Values estimated by a neural network for materials that may not exist (not first-principles results)

crystal	theory	remark	ρ [g/cm³]
a-Sb28Te51Se21 (at.%)	ML-r²SCAN+rVV10	a learned potential made the glass	5.7
amorphous Hf86Ta10Si4 oxide	ML-r²SCAN+rVV10	a learned potential made the glass	9.1
a-Sn41Ba30As21Te8 (at.%)	ML-r²SCAN+rVV10	a learned potential made the glass	5.5
a-(SiO2)0.759(Bi2O3)0.115(GeO2)0.092(Y2O3)0.034	ML-r²SCAN+rVV10	a learned potential made the glass	3.9
a-Si32As30Se38 (at.%)	ML-r²SCAN+rVV10	a learned potential made the glass	3.7
amorphous Sn63Si20Al17 oxide	ML-r²SCAN+rVV10	a learned potential made the glass	5.3
a-Ge34Sb20Te46 (at.%)	ML-r²SCAN+rVV10	a learned potential made the glass	5.7
a-Ge33Si13Sb9Se45 (at.%)	ML-r²SCAN+rVV10	a learned potential made the glass	4.5